Surrogate-model predictions

Compound & Space group & System & Method & Remark & Result \\
\hline
ordered Hf$_{0.5}$Zr$_{0.5}$O$_2$ & Pc & beryllium interstitial adjacent to an oxygen self-interstitial, an ordered alloy & surrogate HSE06 & shallow levels aren't counted & (2−/4−) level relative to the valence band maximum 5.47 eV \\
baddeleyite-type hafnium(IV) oxide & - & indium-on-hafnium substitution adjacent to the cobalt interstitial & surrogate HSE06 & shallow levels aren't counted & (2+/+) level relative to the valence band maximum 1.62 eV \\
wurtzite AlN & P63mc & Mg on Al's site next to Mo on Al's site & ML-HSE06 & shallow levels aren't counted & (2+/+) level relative to the valence band maximum 1.44 eV \\
α-quartz silicon(IV) oxide & - & fluorine-on-oxygen substitution adjacent to the vanadium interstitial & ML-estimated HSE06 & shallow levels aren't counted & (2+/+) level relative to the valence band maximum 2.59 eV \\
4H-carborundum & - & chlorine-on-carbon substitution adjacent to a sulfur-on-carbon substitution & surrogate HSE06 & shallow levels aren't counted & (+/0) level relative to the valence band maximum 2.89 eV \\
GaN (gallium mononitride) & - & magnesium-on-gallium substitution adjacent to the oxygen interstitial & surrogate HSE06 & shallow levels aren't counted & (−/3−) level relative to the valence band maximum 3.13 eV \\
α-aluminum(III) oxide & R-3c & fluorine-on-oxygen substitution adjacent to a lithium-on-aluminum substitution & ML-estimated HSE06 & shallow levels aren't counted & (0/−) level relative to the valence band maximum 1.14 eV \\
C (carbon) & Fd-3m & single vacancy adjacent to the fluorine interstitial & estimated HSE06 & shallow levels aren't counted & (+/0) level relative to the valence band maximum 0.82 eV \\